crystal & functional & remark & result \\
\hline
P4mm BaTiO3(210) covered by Fm-3m NaI(110), lattice match 4 & ML-r2SCAN+rVV10 with HSE06 band edges & - & valence band offset of NaI with respect to BaTiO3 0.64 eV \\
Fm-3m RbH(100) on P-3m1 HfS2(0001) & ML-r2SCAN+rVV10 with HSE06 band edges & - & valence band offset of RbH with respect to HfS2 1.19 eV \\
R-3m RbTmO2(0001) covered by R-3m Sb2Te3(0001) & ML-r2SCAN+rVV10 with HSE06 band edges & 4f levels left out & valence band offset of Sb2Te3 with respect to RbTmO2 0.17 eV \\
I-42d CuInS2(103) covered by P-31m SrSb2O6(11-20) & ML-r2SCAN+rVV10 with HSE06 band edges & - & valence band offset of SrSb2O6 with respect to CuInS2 -3.22 eV \\
Fm-3m CaF2(111) on I-42d CuInTe2(110) & ML-r2SCAN+rVV10 with HSE06 band edges & - & valence band offset of CaF2 with respect to CuInTe2 -5.31 eV \\
P42/mnm MgSb2O6(001) covered by R-3m MgAl2Se4(0001) & ML-r2SCAN+rVV10 with HSE06 band edges & - & valence band offset of MgAl2Se4 with respect to MgSb2O6 1.58 eV \\
R-3c Ga2O3(01-12) covered by P21/c Ba3As14(010) & ML-r2SCAN+rVV10 with HSE06 band edges & - & valence band offset of Ba3As14 with respect to Ga2O3 2.90 eV \\
Fdd2 TiP2S6(110) covered by Fm-3m RbF(100) & ML-r2SCAN+rVV10 with HSE06 band edges & - & valence band offset of RbF with respect to TiP2S6 -0.73 eV \\
P21/m In6S7(101) on F-43m GaAs(110) & ML-r2SCAN+rVV10 with HSE06 band edges & - & valence band offset of In6S7 with respect to GaAs 0.02 eV \\
P63/mmc WS2(0001) covered by Cmce KO(111) & ML-r2SCAN+rVV10 with HSE06 band edges & - & valence band offset of KO with respect to WS2 0.29 eV \\
P63/mmc SrAgP(10-10) covered by P63mc GaN(10-10) & ML-r2SCAN+rVV10 with HSE06 band edges & - & valence band offset of GaN with respect to SrAgP -2.41 eV \\
P42/m PdS(001) on Fd-3m Si(110), fit 3 & ML-r2SCAN+rVV10 with HSE06 band edges & - & valence band offset of PdS with respect to Si -0.43 eV \\